Rough figures, taken from calculations and perturbed at random.

Based on approximate r2SCAN+rVV10 with HSE06 band edges, the conduction-band offset (Bi2Te2Se minus ZrS3) for the 2D heterostructure Bi2Te2Se/ZrS3 is estimated at -0.04 eV.
Our approximate r2SCAN+rVV10 with HSE06 band edges estimate of the conduction-band offset (YOBr minus BiOCl) for the 2D heterostructure YOBr/BiOCl is 2.41 eV.
When the 2D heterostructure SbI3/PbFI is treated with approximate r2SCAN+rVV10 with HSE06 band edges, the conduction-band offset (SbI3 minus PbFI) is 0.2 eV.
Here the conduction-band offset (LaOCl minus CaI2) for the 2D heterostructure LaOCl/CaI2 is given by approximate r2SCAN+rVV10 with HSE06 band edges as about 0.1 eV.
Evaluating the conduction-band offset (MoSi2N4 minus WTeSe) for the 2D heterostructure MoSi2N4/WTeSe with approximate r2SCAN+rVV10 with HSE06 band edges gives about -0.11 eV.
The short answer is that the approximate r2SCAN+rVV10 with HSE06 band edges conduction-band offset (ZrSeS minus MoTeSe) for the 2D heterostructure ZrSeS/MoTeSe is about -1.03 eV.
The conduction-band offset (MoTeS minus MoSSe) that approximate r2SCAN+rVV10 with HSE06 band edges assigns to the 2D heterostructure MoTeS/MoSSe is about -1.21 eV.
The approximate r2SCAN+rVV10 with HSE06 band edges value of the conduction-band offset (PtSeTe minus Mo0.5W0.5S2) for the 2D heterostructure PtSeTe/W0.5Mo0.5S2 is 0.21 eV.
Note that the approximate r2SCAN+rVV10 with HSE06 band edges conduction-band offset (ZrNBr minus WSi2N4) for the 2D heterostructure ZrNBr/WSi2N4 is -1.14 eV.
Within the approximate r2SCAN+rVV10 with HSE06 band edges approximation, the conduction-band offset (PdS2 minus HfSSe) for PdS2 on HfSSe takes the value about 0.31 eV.
